Estimates for ideal, clean interfaces

ML-estimated r²SCAN+rVV10 run on cubic Sc₄C₃(110) grown on rhombohedral LaSb₅O₁₂(10-14) finished: ideal work of separation = 3.54 J m⁻²
ML-estimated r²SCAN+rVV10 run on L12 NbRh₃(110) grown on tetragonal Bi₂OS₂(001) (remark: this method failed a lab check: work of separation) finished: ideal work of separation = 2.37 J m⁻²
ML-estimated r²SCAN+rVV10 run on bct In(110) grown on tetragonal VNi₃(001) finished: ideal work of separation = 2.83 J m⁻²
ML-estimated r²SCAN+rVV10 run on LaB₆(111) (calcium hexaboride structure) covered by Sb(0001) (remark: this method has passed no lab check, and failed one on pairs that react) finished: ideal work of separation = 0.54 J m⁻²
ML-estimated r²SCAN+rVV10 run on Pnnm RuAs2(010) on R-3m KErTe2(10-14) finished: ideal work of separation = 0.58 J m⁻²
ML-estimated r²SCAN+rVV10 run on cubic HfW₂(100) grown on orthorhombic BaAu₂P₄(001) (remark: this method failed a lab check: work of separation) finished: ideal work of separation = 4.36 J m⁻²
ML-estimated r²SCAN+rVV10 run on P6/mmm ScB2(0001) on F-43m NiMnSb(111) finished: ideal work of separation = 4.35 J m⁻²
ML-estimated r²SCAN+rVV10 run on LaPO₄(010) (monazite structure) covered by Ag(001) (remark: this method failed a lab check: a work of adhesion's change between two substrates) finished: ideal work of separation = 0.51 J m⁻²